Estimates, from a fitted model

# ML-estimated fundamental band gap [electronvolts]; ML-estimated atomic volume [Å³]
La0.86Pr0.14PO4, 7.78 12.85
Li2CuSn3O8, 2.53 11.03
Rb1.25K0.75AgSbS4, 2.13 28.9
Lu0.62Er0.38VO4, 3.65 13.01
As2 Sr2 Zn1, 1.30 27.1
FeTa0.25Nb0.75O4 (#136), 1.94 11.05
Eu7 S16 Sb2 Si3, 2.00 23.7
PrH6C5O7, 4.84 10.26
AgGa0.3Al0.7Se2, 2.33 24.1
Ba1 N2 Zn2, 1.42 15.41
BaNd2Te5O14, 3.61 16.25
Al1 Ge2 In4 Li9 S16, 3.33 21.1
As2 Ba1 Si1, 1.32 27.1
Be2 Eu1 Sb2, 0.59 22.7
K1 La1 S4 Si1, 3.86 25.5
Ba1 Cu1 Nd1 Se3, 1.94 26.5